Machine-learning estimates, not calculations

monoclinic HfO2 (space group P21/c), interstitial vanadium (V, which isn't a vacancy) next to interstitial vanadium (V, which isn't a vacancy) by ML-estimated HSE06 → pair binding energy (energy released on pairing) for Fermi level at the conduction band minimum 0.55 eV